Estimated by a model fitted to DFT

Task: estimate the surrogate r2SCAN+rVV10 result for Ba3SnO(111) [Pm-3m] on top of ZrTe(10-10) [P-6m2].
Answer: work of separation 1.16 J/m²

Task: estimate the surrogate r2SCAN+rVV10 result for TiGe2(001) [Fddd] on top of ScPd3(111) [Pm-3m].
Answer: work of separation 3.24 J/m²

Task: estimate the surrogate r2SCAN+rVV10 result for Cmce FeSi2(110) on R-3m LaCuO2(01-12).
Answer: work of separation 2.09 J/m²

Q: What does surrogate r2SCAN+rVV10 give for ScNbO4(110) [P2/c] on top of KI(100) [Fm-3m]?
A: The work of separation is 0.33 J/m².